Nb4N5 on β-Ga2O3(100)
functional: ML-r²SCAN with HSE06 band edges
remark: this method failed a lab check
ΦBn: 0.30 eV

ScRu on an O-terminated diamond (111) substrate
functional: ML-r²SCAN with HSE06 band edges
remark: this method failed a lab check
ΦBn: 4.31 eV